Surrogate-model predictions

Calculations on B on Hf's site next to interstitial K in baddeleyite-type HfO2 with ML-predicted HSE06 (remark: shallow levels aren't counted) yield a ε(+1/0) − E_V of 0.81 eV.
With surrogate HSE06, we obtain for the Cl_C substitutional defect immediately neighbouring substitutional Pt on the C site in 3C-SiC a E_B (neutral) of 2.09 eV.
Calculations on the first-neighbour pair formed by Sc at a site normally held by Al and one Ca atom in place of a host Al atom in α-Al2O3 with estimated HSE06 yield an energy gain upon Ca_Al(-1) + Sc_Al(0) → Ca_Al–Sc_Al(-1) of 0.12 eV.
With ML-HSE06, we obtain for the nearest-neighbour configuration of the Li_i defect and interstitial F in alpha-quartz SiO2 (P3221) a binding energy (positive if they attract) (F_i(-1) + Li_i(-1) → F_i–Li_i(-2)) of -0.19 eV.
With estimated HSE06, we obtain for Sb substituting for Zr paired with substitutional P on the Zr site at nearest-neighbour distance in monoclinic ZrO2 (remark: shallow levels aren't counted) a ε(+2/0) − E_V of 3.38 eV.